Estimates, from a fitted model

# ML-estimated total thermal conductivity [W/m·K]; ML-estimated Debye temperature Θ_D [kelvins]; ML-estimated Knoop hardness [gigapascals]
FeV2O6: 3.8, 419, 6.5
Li3Pr2GaGe3: 2.2, 338, 4.24
La2GeBr0.08I1.92: 1.0, 163, 1.64
CrPdSBr2: 1.8, 181, 2.22
AlGeTe3: 1.1, 185, 1.74
Mn3Si2Se6: 3.1, 200, 2.24
Ca2Cd3Te2S3: 1.1, 215, 1.49
MgSi0.4Ge0.6N2Yb0.02O0.03: 12, 723, 14.5